Machine-learning estimates for known or invented materials.

Task: estimate the ML-r2SCAN result for Ir with Na in solid solution (750 K).
Answer: segregation free energy at grain boundaries (ΔF_seg) -0.9 eV

Q: What does ML-r2SCAN give for Mo in Ti at 900 K?
A: The segregation free energy at grain boundaries (ΔF_seg) is -0.4 eV.

Task: estimate the ML-r2SCAN result for W with Cl in solid solution (450 K).
Answer: segregation free energy at grain boundaries (ΔF_seg) -2.8 eV

Task: estimate the ML-r2SCAN result for Ag with Li in solid solution (800 K).
Answer: segregation free energy at grain boundaries (ΔF_seg) -0.1 eV

Q: What does ML-r2SCAN give for Pt with Y in solid solution (650 K)?
A: The segregation free energy at grain boundaries (ΔF_seg) is -0.7 eV.

Q: What does ML-r2SCAN give for Ti in Au at 500 K?
A: The segregation free energy at grain boundaries (ΔF_seg) is -0.1 eV.

Task: estimate the ML-r2SCAN result for Ir with La in solid solution (750 K).
Answer: segregation free energy at grain boundaries (ΔF_seg) -2.2 eV

Task: estimate the ML-r2SCAN result for Pt with Be in solid solution (900 K).
Answer: segregation free energy at grain boundaries (ΔF_seg) -0.4 eV

Q: What does ML-r2SCAN give for Ru with Cr in solid solution (900 K)?
A: The segregation free energy at grain boundaries (ΔF_seg) is -0.2 eV.

Task: estimate the ML-r2SCAN result for Pt with H in solid solution (900 K).
Answer: segregation free energy at grain boundaries (ΔF_seg) -0.1 eV

Q: What does ML-r2SCAN give for Ba in Ru at 550 K?
A: The segregation free energy at grain boundaries (ΔF_seg) is -1.9 eV.

Q: What does ML-r2SCAN give for Ru in Rh at 500 K?
A: The segregation free energy at grain boundaries (ΔF_seg) is -0.1 eV.

Task: estimate the ML-r2SCAN result for Rh with Y in solid solution (600 K).
Answer: segregation free energy at grain boundaries (ΔF_seg) -1.2 eV

Task: estimate the ML-r2SCAN result for Al with N in solid solution (550 K).
Answer: segregation free energy at grain boundaries (ΔF_seg) -0.4 eV

Q: What does ML-r2SCAN give for Al with Fe in solid solution (650 K)?
A: The segregation free energy at grain boundaries (ΔF_seg) is -0.3 eV.

Q: What does ML-r2SCAN give for Ag with Ga in solid solution (400 K)?
A: The segregation free energy at grain boundaries (ΔF_seg) is -0.2 eV.

Task: estimate the ML-r2SCAN result for Ge in W at 600 K.
Answer: segregation free energy at grain boundaries (ΔF_seg) -1.5 eV

Task: estimate the ML-r2SCAN result for Cu with P in solid solution (900 K).
Answer: segregation free energy at grain boundaries (ΔF_seg) -0.8 eV

Task: estimate the ML-r2SCAN result for Cu with H in solid solution (800 K).
Answer: segregation free energy at grain boundaries (ΔF_seg) -0.2 eV

Task: estimate the ML-r2SCAN result for Ni with Os in solid solution (550 K).
Answer: segregation free energy at grain boundaries (ΔF_seg) -0.2 eV

Task: estimate the ML-r2SCAN result for Ag with Sr in solid solution (700 K).
Answer: segregation free energy at grain boundaries (ΔF_seg) -0.9 eV

Q: What does ML-r2SCAN give for Ti with Ni in solid solution (450 K)?
A: The segregation free energy at grain boundaries (ΔF_seg) is -0.6 eV.

Task: estimate the ML-r2SCAN result for Mo in Al at 700 K.
Answer: segregation free energy at grain boundaries (ΔF_seg) -0.3 eV

Task: estimate the ML-r2SCAN result for palladium in hexagonal close-packed cobalt at 900 K.
Answer: segregation free energy at grain boundaries (ΔF_seg) -0.3 eV

Q: What does ML-r2SCAN give for W with V in solid solution (750 K)?
A: The segregation free energy at grain boundaries (ΔF_seg) is -0.2 eV.

Q: What does ML-r2SCAN give for Ir with O in solid solution (650 K)?
A: The segregation free energy at grain boundaries (ΔF_seg) is -1.4 eV.

Q: What does ML-r2SCAN give for Ti with Be in solid solution (600 K)?
A: The segregation free energy at grain boundaries (ΔF_seg) is -0.4 eV.

Q: What does ML-r2SCAN give for Mo with Ti in solid solution (400 K)?
A: The segregation free energy at grain boundaries (ΔF_seg) is -0.1 eV.

Task: estimate the ML-r2SCAN result for Cu with H in solid solution (500 K).
Answer: segregation free energy at grain boundaries (ΔF_seg) -0.2 eV

Task: estimate the ML-r2SCAN result for Mo with Co in solid solution (900 K).
Answer: segregation free energy at grain boundaries (ΔF_seg) -1.0 eV

Task: estimate the ML-r2SCAN result for Rh with P in solid solution (500 K).
Answer: segregation free energy at grain boundaries (ΔF_seg) -1.5 eV

Q: What does ML-r2SCAN give for Rh with Te in solid solution (400 K)?
A: The segregation free energy at grain boundaries (ΔF_seg) is -1.0 eV.